Provenance: each value below was estimated by a machine-learned model emulating the named method, and none was calculated or measured. Some random noise has been added.

The ML-predicted r2SCAN number for the best-site segregation energy (interface minus semiconductor interior) of a single Li interstitial sitting between the Sn (white tin) film and the Si(111) surface (remark: an idealized interface) is -0.6 eV.
In this work, the bulk-to-interface transfer energy (dopant energy at the best interface site minus that in the semiconductor) for the CoSi (FeSi type)/Si(111) interface with the Pt_i defect (remark: an idealized interface) at the ML-predicted r2SCAN level is about -2.25 eV.
Our ML-predicted r2SCAN estimate of the segregation energy (best interface site versus semiconductor bulk, negative values favour pile-up) for Ru at an interstitial site at the buried interface of Pd (fcc)-covered Si(110) (remark: an idealized interface) is -1.8 eV.
When the vanadium interstitial at the interface of Si(110) with an overlayer of ScRh3 (relaxed from COD 2310176) (remark: an idealized interface) is treated with ML-predicted r2SCAN, the interface segregation energy (lowest-energy interface site minus semiconductor bulk site) is -2.4 eV.
For the F_i defect in the interfacial region of ScPd2Ga/Si(001) (remark: an idealized interface), ML-predicted r2SCAN gives the interface segregation energy (referenced to the dopant inside the semiconductor, negative if the best interface site attracts it) as -1.9 eV.
When an interstitial Co atom located at the Si(001)/Y2In boundary (remark: an idealized interface) is treated with ML-predicted r2SCAN, the minimum segregation energy (interface minus semiconductor interior, at the most favourable site) is -1.70 eV.
At the ML-predicted r2SCAN level, the energy of segregation (dopant at the optimal interface site minus dopant in the semiconductor) for the S-on-Si substitution where Nb meets Si(001) (remark: an idealized interface) is about -2.23 eV.
If you need the solute segregation energy (energy with the dopant at its preferred interface site less that with it in the semiconductor) for Sn at a site normally held by Si at the plane of contact between Zr3In (relaxed from COD 1539279) and Si(001) (remark: an idealized interface), ML-predicted r2SCAN gives -0.43 eV.
We consider B on a host lattice site at an interface site in the V2B3 (relaxed from COD 1510956)/Si(001) stack (remark: an idealized interface), for which the ML-predicted r2SCAN solute segregation energy (energy with the dopant at its preferred interface site less that with it in the semiconductor) is -1.5 eV.
For a system consisting of In on a host lattice site at the plane of contact between LaSn3 (relaxed from COD 5910073) and Si(110) (remark: an idealized interface), the ML-predicted r2SCAN interfacial dopant segregation energy is about -1.99 eV.
For a single Ag interstitial where Ru (hcp) meets Si(110) (remark: an idealized interface), we find the ML-predicted r2SCAN segregation energy (final minus initial energy as the dopant leaves the semiconductor interior for the best interface site) to be -1.83 eV.
In the case of a single Sb atom replacing Si at the junction of ErBi (relaxed from COD 1539423) and Si(111) (remark: an idealized interface), the interfacial dopant segregation energy from ML-predicted r2SCAN is -1.3 eV.
The ML-predicted r2SCAN result for the bulk-to-interface transfer energy (dopant energy at the best interface site minus that in the semiconductor) of one Pt atom in an interstitial position at the interface of Si(001) with an overlayer of Ni3Sb (relaxed from COD 1537947) (remark: an idealized interface) is -2.1 eV.
